## rock-salt MgO(100) covered by tetragonal Zr2Ni(101), fit 2
ML-r2SCAN+rVV10 results
remark: this method failed a lab check
work of separation: 1.1 J/m²

## Sc3Zr2Ni2 [C2/m], (100) surface
ML-r²SCAN results
surface energy: 1.5 J/m²